Estimates, from a fitted model

Each compound, then its ML-estimated band gap E_g [eV]
RbLu1.9Al0.1Ag3S5 = 2.34
Pb2Mg2CrF12 = 3.64
K3Te13S = 0.95
Al1.77Ga1.23Fe = 0.31
Ba3As2H2O9 = 5.03
KAlI4O12 = 4.30
Mg0.63Sn0.37O = 2.89
BiSnTe3 = 0.17